Task: estimate the ML-r²SCAN+rVV10 result for Na3TaTe4(100) surface in P-43m.
Answer: VBM depth below vacuum 4.78 eV

Q: What does ML-r2SCAN give for Cu3CoAuSnO6(100) surface in C2?
A: The VBM depth below vacuum is 5.15 eV.

Q: What does ML-r2SCAN give for MgCdSe2(010) surface in Pna21?
A: The VBM depth below vacuum is 6.38 eV.

Task: estimate the ML-r2SCAN result for Sb2Po2O7(110) surface in Fd-3m.
Answer: VBM depth below vacuum 4.97 eV

Task: estimate the ML-r²SCAN+rVV10 result for Na3CuSnSe4(12-1) surface in P21/c.
Answer: VBM depth below vacuum 4.42 eV

Q: What does ML-r2SCAN give for Zn2InRuO6(101) surface in C2/c?
A: The VBM depth below vacuum is 5.91 eV.

Q: What does ML-r²SCAN+rVV10 give for BiCuP2Te6(0001) surface in R-3?
A: The VBM depth below vacuum is 5.33 eV.

Task: estimate the ML-r²SCAN+rVV10 result for the (110) surface of AgAlSe2 (silver aluminum selenide) in I-42d.
Answer: VBM depth below vacuum 6.10 eV

Task: estimate the ML-r²SCAN+rVV10 result for the (114) surface of SrTeO4 (strontium tellurate) in I41/a.
Answer: VBM depth below vacuum 7.17 eV

Q: What does ML-r2SCAN give for RbGeF3(010) surface in P212121?
A: The VBM depth below vacuum is 6.24 eV.

Q: What does ML-r2SCAN give for La2WO6(20-1) surface in C2/m?
A: The VBM depth below vacuum is 6.57 eV.

Task: estimate the ML-r²SCAN+rVV10 result for PbHg2F6(100) surface in Cmce.
Answer: VBM depth below vacuum 7.37 eV

Q: What does ML-r2SCAN give for the (041) surface of BaBiO2Cl in Cmcm?
A: The VBM depth below vacuum is 5.07 eV.

Task: estimate the ML-r²SCAN+rVV10 result for Ba2BeCdSe4(001) surface in Ima2.
Answer: VBM depth below vacuum 4.92 eV

Task: estimate the ML-r²SCAN+U+rVV10 result for Cu2B2O5(01-1) surface in P-1.
Answer: VBM depth below vacuum 6.49 eV

Task: estimate the ML-r²SCAN+rVV10 result for the (10-2) surface of BaF2 (barium fluoride) in P21/m.
Answer: VBM depth below vacuum 7.33 eV